Properties predicted by machine learning for known or invented materials.

ML-r²SCAN run on Y3Ir2Se3 in Cmcm finished: interband ε2 at 1.25 eV = 8.6
ML-r²SCAN run on Rb3BiS3 in I-43m finished: inverse volume compressibility = 16 GPa